Estimated by a model fitted to DFT

- film of rhombohedral RbDyS2 (11-20) on hexagonal CaIn2P2 (0001): ML-estimated r2SCAN+rVV10 ideal work of separation (W_sep) 1.1 J m-2
- film of CsCl-type NdCd (111) on tetragonal dihafnium silicide (001): ML-estimated r2SCAN+rVV10 ideal work of separation (W_sep) 2.7 J m-2
- film of cubic trivanadium silicide (111) on hexagonal BaAg5 (0001): ML-estimated r2SCAN+rVV10 ideal work of separation (W_sep) 2.6 J m-2
- P63/mmc TiSe(10-10) on Fd-3m LiGa(110): ML-estimated r2SCAN+rVV10 ideal work of separation (W_sep) 0.9 J m-2
- film of tetragonal niobium arsenide (103) on cubic silicon (111): ML-estimated r2SCAN+rVV10 (remark: this method failed a lab check: work of separation) ideal work of separation (W_sep) 2 J m-2
- Fd-3m ZrMo2(111) on P4/mmm MnIr(101): ML-estimated r2SCAN+rVV10 ideal work of separation (W_sep) 4.9 J m-2
- film of monoclinic Pt3Si (110) on monoclinic SrGa4O7 (100): ML-estimated r2SCAN+rVV10 (remark: this method failed a lab check: work of separation) ideal work of separation (W_sep) 2.3 J m-2
- film of tetragonal molybdenum disilicide (001) on cubic barium stannate (100): ML-estimated r2SCAN+rVV10 (remark: this method failed a lab check: work of separation) ideal work of separation (W_sep) 2.3 J m-2
- film of hexagonal LaZn5 (10-10) on D022 NbGa3 (112): ML-estimated r2SCAN+rVV10 ideal work of separation (W_sep) 2.4 J m-2
- film of cubic YNiBi (110) on cubic Cu3VS4 (110): ML-estimated r2SCAN+rVV10 ideal work of separation (W_sep) 1.5 J m-2
- film of monoclinic zinc diarsenide (100) on rhombohedral NaInSe2 (01-12): ML-estimated r2SCAN+rVV10 ideal work of separation (W_sep) 0.5 J m-2
- film of cubic ruthenium aluminide (100) on orthorhombic copper germanium telluride (010): ML-estimated r2SCAN+rVV10 ideal work of separation (W_sep) 3 J m-2
- film of hexagonal YGa2 (11-20) on cubic cesium hexachlorostannate (111): ML-estimated r2SCAN+rVV10 (remark: this method failed a lab check: work of separation) ideal work of separation (W_sep) 1.1 J m-2
- Pm-3m TbZn(100) on Cmcm ScSi(111): ML-estimated r2SCAN+rVV10 ideal work of separation (W_sep) 2.4 J m-2
- film of cubic calcium (111) on tetragonal VNi3 (001): ML-estimated r2SCAN+rVV10 ideal work of separation (W_sep) 2.5 J m-2
- film of cubic titanium nickel tin (100) on trigonal tellurium (10-10): ML-estimated r2SCAN+rVV10 ideal work of separation (W_sep) 1.9 J m-2